Estimated by a model fitted to DFT

With surrogate hybrid DFT (HSE06), we obtain for a complex of Si-site Ti and Si-site Au in 4H-carborundum a binding energy (positive if they attract) (Au_Si(+1) + Ti_Si(0) → Au_Si–Ti_Si(+1)) of 0.12 eV.

Calculations on a complex of interstitial O and O-site F in monoclinic zirconium oxide with ML-predicted hybrid DFT (HSE06) yield a binding energy (positive if they attract) (Fermi level at the host's own trapped hole's level) of -0.98 eV.

With ML-hybrid DFT (HSE06), we obtain for a complex of a Hf monovacancy and Hf-site Lu in ferroelectric orthorhombic hafnium dioxide a binding energy (positive if they attract) (Lu_Hf(-1) + v_Hf(-1) → Lu_Hf–v_Hf(-2)) of 0.06 eV.

With surrogate hybrid DFT (HSE06), we obtain for a complex of O-site F and Si-site Cd in quartz (silicon dioxide) (P3$_2$21, No. 154) a binding energy (positive if they attract) (Cd_Si(0) + F_O(+1) → Cd_Si–F_O(+1)) of 1.81 eV.

With ML-hybrid DFT (HSE06), we obtain for a complex of a N interstitial and In-site Mg in bixbyite indium sesquioxide (Ia$\bar{3}$, No. 206) a binding energy (positive if they attract) (Mg_In(0) + N_i(+2) → Mg_In–N_i(+2)) of 1.74 eV.

With surrogate hybrid DFT (HSE06), we obtain for a complex of Sn-site Na and Sn-site Cu in tetragonal stannous oxide a binding energy (positive if they attract) (Cu_Sn(-1) + Na_Sn(-1) → Cu_Sn–Na_Sn(-2)) of -0.11 eV.

With surrogate hybrid DFT (HSE06), we obtain for Zr on Al's site next to interstitial Cr in wurtzite AlN (P63mc) a binding energy (positive if they attract) (Zr_Al(+1) + Cr_i(+1) → Zr_Al–Cr_i(+2)) of -0.2 eV.

With ML-estimated hybrid DFT (HSE06), we obtain for a complex of a Cu interstitial and N-site S in zinc-blende boron nitride a binding energy (positive if they attract) (S_N(+1) + Cu_i(+2) → S_N–Cu_i(+3)) of -1.65 eV.

With ML-predicted hybrid DFT (HSE06), we obtain for K on Zn's site next to Na on Zn's site in wurtzite ZnO (P63mc) a binding energy (positive if they attract) (between neutral defects) of 1.15 eV.

Calculations on a complex of a K interstitial and Hf-site Al in ordered Hf$_{0.5}$Zr$_{0.5}$O$_2$ (Pc, No. 7) (alloy in an ordered configuration) with ML-predicted hybrid DFT (HSE06) yield a binding energy (positive if they attract) (between neutral defects) of 5.22 eV.

With ML-hybrid DFT (HSE06), we obtain for a complex of substitutional N and substitutional Ag in elemental silicon-I a binding energy (positive if they attract) (Ag_Si(0) + N_Si(0) → Ag_Si–N_Si(0)) of 1.88 eV.

With ML-estimated hybrid DFT (HSE06), we obtain for a complex of Cu-site Ti and O-site N in Cu$_2$O (dicopper oxide) (Pn$\bar{3}$m, No. 224) a binding energy (positive if they attract) (N_O(0) + Ti_Cu(+1) → N_O–Ti_Cu(+1)) of 0.44 eV.

With ML-hybrid DFT (HSE06), we obtain for a complex of a Cr interstitial and Ga-site La in ZB gallium(III) arsenide a binding energy (positive if they attract) (Fermi level at the conduction band's bottom) of 0.23 eV.

With ML-predicted hybrid DFT (HSE06), we obtain for a complex of interstitial Ga and Ga-site Ba in wurtzite gallium(III) nitride a binding energy (positive if they attract) (Fermi level at the valence band's top) of 1.23 eV.

Calculations on In on Al's site next to interstitial Co in theta-Al2O3 (C2/m) with surrogate hybrid DFT (HSE06) yield a binding energy (positive if they attract) (between neutral defects) of 0.34 eV.

With surrogate hybrid DFT (HSE06), we obtain for a complex of Te-site P and Zn-site C in ZnTe (zinc telluride) (F$\bar{4}$3m, No. 216) a binding energy (positive if they attract) (C_Zn(+2) + P_Te(-1) → C_Zn–P_Te(+1)) of 0.99 eV.

Calculations on a complex of Si-site P and Si-site Be in β-trisilicon tetranitride with ML-hybrid DFT (HSE06) yield a binding energy (positive if they attract) (Be_Si(0) + P_Si(+1) → Be_Si–P_Si(+1)) of 0.4 eV.

Calculations on a complex of O-site F and In-site Ba in InGaZnO$_4$ (indium gallium zinc oxide) (P2/m, No. 10) (alloy in an ordered configuration) with ML-estimated hybrid DFT (HSE06) yield a binding energy (positive if they attract) (Fermi level at the valence band's top) of 0.2 eV.

With surrogate hybrid DFT (HSE06), we obtain for a complex of a Mn interstitial and S-site N in 2H-molybdenum(IV) sulfide a binding energy (positive if they attract) (N_S(-1) + Mn_i(+2) → N_S–Mn_i(+1)) of 1.53 eV.